Estimated by a model fitted to DFT

According to ML-estimated r2SCAN+rVV10, hexagonal niobium diselenide (0001) on monoclinic zirconium triselenide (001) (remark: this method failed a lab check: work of separation) has an ideal work of separation (W_sep) of 0.31 J m-2. According to ML-estimated r2SCAN+rVV10, cubic lithium sulfide (110) on cubic VFeSb (110) has an ideal work of separation (W_sep) of 1.5 J m-2. According to ML-estimated r2SCAN+rVV10, rhombohedral Zr3O (10-11) on L12 trinickel silicide (110) has an ideal work of separation (W_sep) of 4.41 J m-2. At the ML-estimated r2SCAN+rVV10 level, rhombohedral bismuth telluride (0001) on β-ZrMo2O8 (20-1) shows an ideal work of separation (W_sep) of 0.33 J m-2. According to ML-estimated r2SCAN+rVV10, cubic Co2MnGa (110) on hexagonal NbAu2 (11-20) has an ideal work of separation (W_sep) of 3.99 J m-2. At the ML-estimated r2SCAN+rVV10 level, cubic holmium monotelluride (100) on tetragonal diplatinum silicide (100) shows an ideal work of separation (W_sep) of 2.02 J m-2. At the ML-estimated r2SCAN+rVV10 level, orthorhombic thorium diselenide (101) on orthorhombic lanthanum yttrium oxide (001) shows an ideal work of separation (W_sep) of 1.21 J m-2. According to ML-estimated r2SCAN+rVV10, cubic HfW2 (111) on face-centered cubic palladium (100) has an ideal work of separation (W_sep) of 5.77 J m-2.